A fitted model's guesses (not first-principles results).

an ML model of the study of adsorption in HSE06+D4 (starting from r2SCAN+rVV10's structures) gives In8Pd2Ni26LaB3N8(001) (No. 6) an adsorption energy of S by HSE06+D4 of -1.5 eV. ML-r2SCAN meta-GGA gives the (0001) surface of CaPd3 (R-3m) a work function of 2.8 eV. ML-r2SCAN+rVV10 gives a-Co0.38Sb0.25Te0.37 (remark: a learned potential made the glass) a formation energy of 0.0 eV/atom. ML-r2SCAN meta-GGA gives Na6Ge3Pb3NF21 (No. 4) a mean electron mass of 1.8 electron masses. ML-r2SCAN+rVV10 with HSE06 band edges predicts that Fm-3m NaF(100) on R-3 NaBiO3(0001) has a valence offset (film less substrate) of -1.2 eV. ML-r2SCAN+rVV10 gives Cu2BiTe2 (No. 194) a shear modulus of 18 GPa. ML-r2SCAN+U+rVV10 and HSE06 predicts that CuMn5Cl12 (C2/m) has a static permittivity of 7. ML-r2SCAN+rVV10 with HSE06 band edges predicts that a H interstitial in Ga4CdSb4Se (No. 160) (at the allowed chemical potentials that minimize its formation energy) (remark: further charges may be stable) has a formation energy with Fermi level in mid gap of 1.8 eV. ML-r2SCAN meta-GGA predicts that S solute in Pt at 600 K has a free energy of segregation to grain boundaries of -1.2 eV. ML-r2SCAN+rVV10 predicts that C32H32N2 (No. 2) has a mean electron mass of 5 electron masses. ML-r2SCAN meta-GGA predicts that Hg solute in Ag at 700 K has a free energy of segregation to grain boundaries of -0.1 eV. ML-r2SCAN+rVV10 gives cadmium(0001) on barium oxide (110) (remark: this method failed a lab check) a work of separation of 1.0 J/m². ML-r2SCAN meta-GGA predicts that amorphous As56Ta32Al8Ti4 oxide (remark: a learned potential made the glass) has a formation energy of -2.4 eV/atom. ML-r2SCAN meta-GGA predicts that ordered Hg0.5Zn0.5Te (No. 31) has a hole mass of 0.4 m_e. ML-r2SCAN+rVV10 with HSE06 band edges predicts that the Ti4O5(101) [I4/m]/carbon(111) [Fd-3m] interface, fit 4 (remark: this method failed a lab check) has an electron barrier of 4.2 eV. ML-r2SCAN meta-GGA gives Sc8CAs3S4 (No. 166) an energy of formation of -1.8 eV per atom. ML-r2SCAN meta-GGA gives Mo3W on a zirconia substrate (remark: a learned potential made the glass) a unrelaxed work of separation of 3.0 J/m². an ML model of the study of a defect (r2SCAN, against HSE06's band edges) predicts that interstitial H in In4Sn3O12 (P-1) (remark: further charges may be stable) has a defect's formation energy in mid-gap, under the growth that favours it of -0.9 eV. ML-r2SCAN meta-GGA predicts that Y2Pt2La5 (No. 64) has an energy of formation of -0.6 eV per atom. ML-r2SCAN meta-GGA gives Cu4GaB3F20 (No. 220) a mean electron mass of 22 electron masses. ML-r2SCAN with HSE06 band edges predicts that O on the As site in Ga5As3S3 (No. 25) (remark: further charges may be stable) has a transition level above valence band (0/-1) of 1.1 eV. ML-HSE06 hybrid DFT gives Sc2SO6 (No. 5) an energy of formation of -2.7 eV per atom. ML-r2SCAN meta-GGA gives Al2MgLa3 (No. 10) a bulk modulus of 43 GPa. ML-r2SCAN meta-GGA predicts that LaSb3N6 (No. 205) has an estimated band gap of 1.0 eV.